monoclinic SrNdGaO4 (space group P2_1/c, #14) | ML-HSE06 hybrid DFT (remark: 4f levels left out) | bandgap calculated with spin–orbit coupling (SOC): 5.36 eV
Rb2CoCl5 (space group Imm2) | ML-HSE06 hybrid DFT | bandgap calculated with spin–orbit coupling (SOC): 2.10 eV